Surrogate-model predictions for possibly hypothetical materials (not first-principles results):

With ML-DFT-r2SCAN, we obtain for Cu18P2S30Sn2Ti3W3 [P-1] a vibrational free energy (298 K) of -7 meV/atom.
Calculations on Ba3Ge2NiO8 [P-1] with ML-r²SCAN+U yield a vibrational free energy (298 K) of 19 meV/atom.
With ML-DFT-r2SCAN, we obtain for La7Mg2O2Se12Sm [P63mc] a vibrational free energy (298 K) of -36 meV/atom.
Calculations on Ca6F26Sr7 [Immm] with ML-DFT-r2SCAN yield a vibrational free energy (298 K) of 6 meV/atom.
With ML-r²SCAN+U, we obtain for MgNi3F8 [C222] a vibrational free energy (298 K) of 26 meV/atom.
With ML-r²SCAN+rVV10, we obtain for PdNF [P-1] a vibrational free energy (298 K) of 29 meV/atom.
With ML-DFT-r2SCAN, we obtain for Fe2Nb [Fd-3m] a vibrational free energy (298 K) of -4 meV/atom.
Calculations on Gd2O2Se [Im-3m] with ML-DFT-r2SCAN yield a vibrational free energy (298 K) of 0 meV/atom.
With ML-r²SCAN+rVV10, we obtain for ClH2NdO2 [P21/m] a vibrational free energy (298 K) of 108 meV/atom.
With ML-r²SCAN+rVV10, we obtain for AsS [P-1] a vibrational free energy (298 K) of -20 meV/atom.
With ML-DFT-r2SCAN, we obtain for NaO6ScSi2 pyroxene a vibrational free energy (298 K) of 67 meV/atom.
Calculations on BBaBiS4 [P21/m] with ML-DFT-r2SCAN yield a vibrational free energy (298 K) of -10 meV/atom.
With ML-DFT-r2SCAN, we obtain for AsMo [Pnma] a vibrational free energy (298 K) of -9 meV/atom.
With ML-DFT-r2SCAN, we obtain for OSrTeZn [P63mc] a vibrational free energy (298 K) of -22 meV/atom.
With ML-DFT-r2SCAN, we obtain for Ba2O6PmSb [R-3] a vibrational free energy (298 K) of 12 meV/atom.
With ML-r²SCAN+rVV10, we obtain for TlHoS2 [R-3m] a vibrational free energy (298 K) of -43 meV/atom.
With ML-DFT-r2SCAN, we obtain for BaCdO4Si [Ama2] a vibrational free energy (298 K) of 31 meV/atom.
With ML-DFT-r2SCAN, we obtain for CaN2O2Si2 [R3c] a vibrational free energy (298 K) of 79 meV/atom.
Calculations on BaCu13 [Fm-3c] with ML-DFT-r2SCAN yield a vibrational free energy (298 K) of -26 meV/atom.
Calculations on Cu6In12La4S24Zr [P-1] with ML-DFT-r2SCAN yield a vibrational free energy (298 K) of -27 meV/atom.
Calculations on AlPdSbO6 [P312] with ML-DFT-r2SCAN yield a vibrational free energy (298 K) of 65 meV/atom.
With ML-DFT-r2SCAN, we obtain for CaF7TlZr [Cmcm] a vibrational free energy (298 K) of -2 meV/atom.
Calculations on RbUO3Cl [P21/m] with ML-DFT-r2SCAN yield a vibrational free energy (298 K) of -5 meV/atom.
With ML-r²SCAN+rVV10, we obtain for AgSScTe [Cc] a vibrational free energy (298 K) of -40 meV/atom.